MgPdF6(0001) with a Sr2TiO4(001) overlayer was studied in ML-r2SCAN+rVV10 with HSE06 band edges, where its valence offset (film less substrate) equals 2.88 eV. amorphous Ag77W13In10 oxide was studied in ML-r2SCAN+rVV10 (remark: a learned potential made the glass), where its formation energy equals -1.09 eV/atom. The (010) surface of Hf2NiSe5 in Cmcm was studied in ML-r2SCAN+rVV10, where its work function equals 5.59 eV. Within ML-r2SCAN+rVV10, amorphous Ge23Sb27S17W33 (remark: a learned potential made the glass) is found to have a density of 8.89 g/cm³.